PtRuY2 (space group P4/mmm, #123), Pt vacancy diffusion, path: the easiest / ML-r2SCAN on a learned potential's paths / diffusion barrier: 2.03 eV
Cu3SiO5 (space group C2/m, #12), O interstitial migration, ion charge: -2, path: the easiest / ML-r2SCAN+U on a learned potential's paths / diffusion barrier: 0.83 eV